Estimates for ideal, clean interfaces

{"compound": "fcc Cu (110) on a rock-salt NbN (100) substrate", "method": "ML-estimated r2SCAN+rVV10", "ideal work of separation (W_sep) [J/m2]": 1.99}
{"compound": "orthorhombic BaPd (010) on a cubic Yb (110) substrate", "method": "ML-estimated r2SCAN+rVV10", "ideal work of separation (W_sep) [J/m2]": 0.93}
{"compound": "3C-Ag (110) on a hexagonal TiB₂ (10-12) substrate", "method": "ML-estimated r2SCAN+rVV10", "ideal work of separation (W_sep) [J/m2]": 2.53}
{"compound": "pyrite CuS₂ (110) on an orthorhombic perovskite SrNbO₃ (010) substrate", "method": "ML-estimated r2SCAN+rVV10", "ideal work of separation (W_sep) [J/m2]": 1.92}
{"compound": "cubic K₂SnCl₆ (100) on a monoclinic HfZrO₄ (001) [ferroelectric hafnia (100)] substrate", "method": "ML-estimated r2SCAN+rVV10", "ideal work of separation (W_sep) [J/m2]": 0.37}